Surrogate-model predictions

{"compound": "magnesium diboride (10-11) deposited on copper tantalum sulfide (110)", "method": "ML-predicted r2SCAN+rVV10", "remark": "this method failed a lab check: work of separation", "work of separation [J/m²]": 1.2}
{"compound": "Im-3m Na(100) on P42/mnm ZnSb2O6(100)", "method": "ML-predicted r2SCAN+rVV10", "remark": "this method failed a lab check: work of separation", "work of separation [J/m²]": 2.3}
{"compound": "MgAg(100) deposited on lanthanum bismuthide (100)", "method": "ML-predicted r2SCAN+rVV10", "work of separation [J/m²]": 1.4}
{"compound": "silver(110) deposited on platinum(100)", "method": "ML-predicted r2SCAN+rVV10", "work of separation [J/m²]": 3.3}
{"compound": "tantalum monoboride (101) (CrB type)–tungsten(110) interface", "method": "ML-predicted r2SCAN+rVV10", "remark": "this method has passed no lab check, and failed one on pairs that react", "work of separation [J/m²]": 4.8}
{"compound": "beryllium(0001) deposited on dysprosium chloride (021)", "method": "ML-predicted r2SCAN+rVV10", "remark": "this method failed a lab check: work of separation", "work of separation [J/m²]": 0.3}
{"compound": "R-3m B(01-12) on P42/mnm RuIn3(001)", "method": "ML-predicted r2SCAN+rVV10", "work of separation [J/m²]": 2.8}
{"compound": "neodymium antimonide (100) deposited on monoclinic HZO(001) [ferroelectric hafnia (100)]", "method": "ML-predicted r2SCAN+rVV10", "remark": "this method failed a lab check: work of separation", "work of separation [J/m²]": 1.1}
{"compound": "Sc3InN(110) deposited on α-W(110)", "method": "ML-predicted r2SCAN+rVV10", "work of separation [J/m²]": 2.8}
{"compound": "tantalum arsenide (103) deposited on MnPd(110)", "method": "ML-predicted r2SCAN+rVV10", "work of separation [J/m²]": 2.7}
{"compound": "α-W(100) deposited on Cu2HgGeS4(103)", "method": "ML-predicted r2SCAN+rVV10", "remark": "this method failed a lab check: work of separation", "work of separation [J/m²]": 3.2}
{"compound": "NiMnSb(111) deposited on rhenium(10-10)", "method": "ML-predicted r2SCAN+rVV10", "work of separation [J/m²]": 4}
{"compound": "bismuth indate (100) deposited on Ba3As2O8(01-12)", "method": "ML-predicted r2SCAN+rVV10", "work of separation [J/m²]": 0.8}
{"compound": "HfMo2(111) deposited on actinium chloride (10-10)", "method": "ML-predicted r2SCAN+rVV10", "remark": "this method failed a lab check: work of separation", "work of separation [J/m²]": 1}
{"compound": "Y5Si3(0001) deposited on tungsten carbide (10-10)", "method": "ML-predicted r2SCAN+rVV10", "work of separation [J/m²]": 3}
{"compound": "Ag2BaSnSe4(010) deposited on CaCd2Sb2(0001)", "method": "ML-predicted r2SCAN+rVV10", "work of separation [J/m²]": 0.4}
{"compound": "barium oxide (001) (rock salt type)–CuZn(110) interface", "method": "ML-predicted r2SCAN+rVV10", "remark": "this method failed a lab check: a work of adhesion's change between two substrates", "work of separation [J/m²]": 0.9}
{"compound": "Pt2B(0001) deposited on Ca3VN3(010)", "method": "ML-predicted r2SCAN+rVV10", "remark": "this method failed a lab check: work of separation", "work of separation [J/m²]": 1.8}
{"compound": "YbHg(110) deposited on polonium(100)", "method": "ML-predicted r2SCAN+rVV10", "work of separation [J/m²]": 1.5}
{"compound": "diyttrium carbide (0001) deposited on titanium aluminum carbide 312 (0001)", "method": "ML-predicted r2SCAN+rVV10", "work of separation [J/m²]": 2.8}
{"compound": "P42/mnm SnO2(100) on Pnna BiTaO4(110)", "method": "ML-predicted r2SCAN+rVV10", "work of separation [J/m²]": 1.8}
{"compound": "Cmcm NiB(010) on Pm-3n W(111)", "method": "ML-predicted r2SCAN+rVV10", "work of separation [J/m²]": 4.7}
{"compound": "iridium oxide (100) deposited on germanium monosulfide (100)", "method": "ML-predicted r2SCAN+rVV10", "remark": "this method failed a lab check: work of separation", "work of separation [J/m²]": 1.7}
{"compound": "magnesium diboride (0001) deposited on aluminum(111)", "method": "ML-predicted r2SCAN+rVV10", "work of separation [J/m²]": 3.4}